Bi<sub>2</sub>MgSe<sub>4</sub> (Imma, no. 74) | ML-r²SCAN and r²SCAN+rVV10 | total (electronic + ionic) dielectric constant 56
BaSrCa<sub>3</sub>As<sub>4</sub> (P6<sub>3</sub>, no. 173) | ML-r²SCAN and r²SCAN+rVV10 | total (electronic + ionic) dielectric constant 15
Rb<sub>3</sub>GaO<sub>3</sub> (C2/m, no. 12) | ML-DFT (r2SCAN) | total (electronic + ionic) dielectric constant 9
SrSnS<sub>2</sub> (R-3m, no. 166) | ML-HSEsol | total (electronic + ionic) dielectric constant 81
Au<sub>2</sub>MgSiSe<sub>2</sub>S<sub>2</sub> (C2, no. 5) | ML-DFT (r2SCAN) | total (electronic + ionic) dielectric constant 8
Sr4ZrO6 (I4/mcm) | ML-r²SCAN+rVV10 | total (electronic + ionic) dielectric constant 24
PbTiO<sub>3</sub> (P4mm, no. 99) | ML-DFT (r2SCAN) | total (electronic + ionic) dielectric constant 46
CaCdPF (P4/nmm) | ML-DFT (r2SCAN) | total (electronic + ionic) dielectric constant 21
C8H10Cl2O4Pb2 (P21/c) | ML-r²SCAN and r²SCAN+rVV10 | total (electronic + ionic) dielectric constant 9
Sc<sub>2</sub>Be<sub>6</sub>C<sub>4</sub>O (R-3m, no. 166) | ML-r²SCANh | total (electronic + ionic) dielectric constant 20
Hf<sub>2</sub>Ni<sub>2</sub>AlSb (I-42d, no. 122) | ML-DFT (r2SCAN) | total (electronic + ionic) dielectric constant 24
double perovskite La<sub>2</sub>CoFeO<sub>6</sub> (R-3, no. 148) | ML-r²SCAN+U and HSE06 | total (electronic + ionic) dielectric constant 27
FeTaO<sub>4</sub> (P-42<sub>1</sub>m, no. 113) | ML-r²SCAN+U, with HSE06's ε∞ | total (electronic + ionic) dielectric constant 60
BaNa2In2Ni2S4O4 (Pm) | ML-r²SCAN+U and HSE06 | total (electronic + ionic) dielectric constant 12
BaGa<sub>2</sub>As<sub>2</sub>O (P2<sub>1</sub>/m, no. 11) | ML-r²SCANh | total (electronic + ionic) dielectric constant 14
NaGaCr<sub>2</sub>O<sub>4</sub> (I-42m, no. 121) | ML-r²SCAN+U and HSE06 | total (electronic + ionic) dielectric constant 9
KSr<sub>2</sub>NbO<sub>5</sub> (Immm, no. 71) | ML-DFT (r2SCAN) | total (electronic + ionic) dielectric constant 25
CsBS<sub>2</sub> (R-3c, no. 167) | ML-r²SCAN and r²SCAN+rVV10 | total (electronic + ionic) dielectric constant 5.7
Ag<sub>2</sub>ZnSiO<sub>4</sub> (Pmn2<sub>1</sub>, no. 31) | ML-DFT (r2SCAN) | total (electronic + ionic) dielectric constant 9
MgBr<sub>2</sub>·6H<sub>2</sub>O (C2/m, no. 12) | ML-r²SCAN and r²SCAN+rVV10 | total (electronic + ionic) dielectric constant 5.7
C11H12N4O3S (P-1) | ML-DFT (r2SCAN) | total (electronic + ionic) dielectric constant 4.2
Mn3YNa4C3O16 (P1) | ML-r²SCAN and HSE06 | total (electronic + ionic) dielectric constant 9
Be<sub>4</sub>AlAsSe<sub>4</sub> (I-4, no. 82) | ML-r²SCAN and r²SCAN+rVV10 | total (electronic + ionic) dielectric constant 8
CuGaO(VO4) (Pnma) | ML-r²SCAN+U and HSE06 | total (electronic + ionic) dielectric constant 10